Wherever a method is named below, the value is a machine-learned estimate of what it would give, not a calculation or measurement. Some random noise has been added.

Turning to N substituting for Si next to Y substituting for Si in zinc-blende SiGe (No. 216, an ordered alloy), the surrogate HSE06 binding energy (positive if they attract) (between neutral defects) amounts to 1.8 eV.
Here the association energy (neutral pair from neutral constituents, positive if bound) for a nickel–sodium defect pair (Ni_i–Na_i) in diamond-cubic germanium (Fd-3m, cubic) is given by surrogate HSE06 as 0.98 eV.
Property: pairing energy (neutral defects, > 0 is attractive); system: Ag on Si's site next to Br on Si's site in zinc-blende SiGe (F-43m, an ordered alloy); surrogate HSE06 value: 1.50 eV.
The surrogate HSE06 number for the association energy for neutral pair from neutral constituents (energy cost of separating the pair) of the Re–C complex (Re_Ge–C_Ge) in Ge is 1.03 eV.
For Cu_Ge–C_Si in zinc-blende SiGe (ordered mixed crystal), we find the surrogate HSE06 complex binding energy for neutral pair from neutral constituents (energy released on pairing) to be 0.1 eV.
The binding energy of the added interstitial for one Ti atom in an interstitial position attached to the GaV complex in Ge (remark: all defects neutral), according to surrogate HSE06, is 2.9 eV.
We report the surrogate HSE06 association energy for neutral pair from neutral constituents (positive if bound) for a nearest-neighbor N_Ge–Pd_Ge pair in zinc-blende SiGe (atomically ordered alloy) as about 0.9 eV.
Surrogate HSE06 predicts the binding energy for neutral pair from neutral constituents (energy released on pairing) for Ca on Si's site next to N on Si's site in diamond cubic Si (Fd-3m) to be 3.0 eV.
Question: For a complex of Bi incorporated on the Ge sublattice and Cd incorporated on the Ge sublattice in zinc-blende SiGe (ordered arrangement of the alloy atoms), what is the E_bind (neutral defects, isolated defects minus complex) in surrogate HSE06? Answer: 1.3 eV.
In the surrogate HSE06 description of the N–S complex (N(Ge)–S(i)) in germanium (Ge), the binding energy (positive if they attract) (between neutral defects) is 2.0 eV.
According to surrogate HSE06, the overall cluster binding energy (all species neutral, positive when more stable than the fully separated parts) for a vacancy decorated with three Al and one Se on adjacent substitutional sites in α-Ge equals 3.55 eV.
When the hydrogen–palladium complex (H_Ge–Pd_i) in zinc-blende SiGe (ordered mixed crystal) is treated with surrogate HSE06, the complex binding energy (neutral defects, energy cost of separating the pair) is 3.3 eV.
For the dopant-decorated vacancy SbCV in diamond-cubic Ge (Fd-3m), the surrogate HSE06 total complex binding energy (summed formation energies of the neutral constituents minus that of the neutral cluster) is about 1.7 eV.
The binding energy (positive if they attract) (between neutral defects) that surrogate HSE06 assigns to Pd_i-Mg_Ge in diamond-cubic germanium is 1.3 eV.
What does surrogate HSE06 give for the binding energy (positive if they attract) (between neutral defects) of the Ru_i–Ru_i pair in zinc-blende SiGe (F-43m, compositionally ordered alloy)? 0.88 eV.
